Machine-learning estimates for known or invented materials

the Ca-Li-Ag-Al compound Ca2Li3Ag4Al in #115 was studied in ML-DFT (r2SCAN), where its imaginary dielectric function ε2 (interband only) at 2 eV equals 5.60. Within ML-DFT (r2SCAN), yttrium copper indium germanide (Y3CuIn3Ge2) in #189 is found to have an imaginary dielectric function ε2 (interband only) at 2 eV of 23.1. Within ML-DFT (r2SCAN), Ir5Zn2SiAs2 in P4/mbm is found to have an imaginary dielectric function ε2 (interband only) at 2 eV of 19.0. Within ML-DFT (r2SCAN), La7Hf5 in C2/m is found to have an imaginary dielectric function ε2 (interband only) at 2 eV of 23.7. Within ML-DFT (r2SCAN), the Ba-Ir-Ag-Ga compound BaIrAgGa2 in #123 is found to have an imaginary dielectric function ε2 (interband only) at 2 eV of 9.2. the Au-Nb-Rh compound AuNb4Rh5 in #123 was studied in ML-DFT (r2SCAN), where its imaginary dielectric function ε2 (interband only) at 2 eV equals 32.2. TaMo2 in Fmmm was studied in ML-DFT (r2SCAN), where its imaginary dielectric function ε2 (interband only) at 2 eV equals 24.9. Within ML-DFT (r2SCAN), the Sr-Ag-Al compound SrAg6Al4 in #187 is found to have an imaginary dielectric function ε2 (interband only) at 2 eV of 11.6.